Output of a DFT surrogate for real and hypothetical materials (not simulated directly).

Li2SrTiO4 [P3121] was studied in ML-r2SCAN meta-GGA, where its bulk modulus equals 80 GPa. A (010) slab of CuPF6·4H2O [P21/c, monoclinic] (from the bulk band edges) was studied in ML-r2SCAN+rVV10, where its ionization energy equals 6.0 eV.